Machine-learning estimates, not calculations

ML-estimated HSE06 predicts that a single Si atom replacing Hf in the first coordination shell of the In_Si substitutional defect in HfSiO4 in I41/amd has a binding energy of the complex formed via In_Si(0) + Si_Hf(0) → In_Si–Si_Hf(0) of 1.32 eV. ML-HSE06 predicts that the S_Ge-Na_i pair in germanium has a pair binding energy for a Fermi level at the conduction band's bottom of 0.68 eV.